Machine-learning estimates, not calculations

## monoclinic hafnium oxide, substitutional Sn on the Hf site adjacent to an interstitial H atom (Sn_Hf–H_i)
ML-estimated HSE06 results
remark: shallow levels aren't counted
(-3/-1) defect level below the bottom of the conduction band: 0.88 eV